BiTi$_6$Mg$_4$N$_9$ [P1, no. 1]
functional: ML-r2SCAN meta-GGA
ε$_1$ at 633 nm: -1.1

AgIr$_3$Sr$_2$Sb$_4$ [P$\bar{4}$m2, no. 115]
functional: ML-r2SCAN meta-GGA
ε$_1$ at 633 nm: -3.9

Sn$_2$In$_3$GaSc$_3$ [P$\bar{6}$2m, no. 189]
functional: ML-r2SCAN meta-GGA
ε$_1$ at 633 nm: -0.1

NbMnSc$_9$Ge$_4$ [Cmcm, no. 63]
functional: ML-r2SCAN meta-GGA
ε$_1$ at 633 nm: 1.5

CuZn$_3$Zr$_2$Hf$_6$C$_8$ [Imm2, no. 44]
functional: ML-r2SCAN meta-GGA
ε$_1$ at 633 nm: 4.2

Ag$_3$BaSi [R3m, no. 160]
functional: ML-r2SCAN meta-GGA
ε$_1$ at 633 nm: 1.2

Pt$_6$Ni$_2$ZnMg$_9$ [Amm2, no. 38]
functional: ML-r2SCAN meta-GGA
ε$_1$ at 633 nm: -11.3

BiBa$_4$Te$_2$ [I4$_1$/amd, no. 141]
functional: ML-r2SCAN+rVV10
ε$_1$ at 633 nm: 7.8

PtYCaGe [P4/mmm, no. 123]
functional: ML-r2SCAN meta-GGA
ε$_1$ at 633 nm: -4.6

In$_2$V$_3$Sc$_{15}$O$_{10}$ [P$\bar{6}$m2, no. 187]
functional: ML-r2SCAN meta-GGA
ε$_1$ at 633 nm: 2.4

PtAgV$_2$ [Pmma, no. 51]
functional: ML-r2SCAN meta-GGA
ε$_1$ at 633 nm: 0.8

GaIn$_2$Ba [P4/mmm, no. 123]
functional: ML-r2SCAN meta-GGA
ε$_1$ at 633 nm: -18.2